# Output of a DFT surrogate for materials that may not exist (not first-principles results)

ML-r2SCAN with HSE06 band edges run on Cu3VSe4 (P-43m), Tb on Cu's site (remark: further charges may be stable; 4f levels left out) finished: E(+/0) - E_VBM = 0.97 eV
ML-DFT-HSE06 run on ZrSiO4 (zirconium(IV) silicate) (No. 141), yttrium dopant on a zirconium site (remark: further charges may be stable) finished: E(+/0) - E_VBM = 0.01 eV
ML-r2SCAN with HSE06 band edges run on K2TiO3 (Cmcm), Tm on K's site (remark: further charges may be stable; 4f levels left out) finished: E(+/0) - E_VBM = 4.81 eV
ML-r2SCAN+rVV10 with HSE06 band edges run on WOI4 (I4), I on O's site (remark: further charges may be stable) finished: E(+/0) - E_VBM = 0.90 eV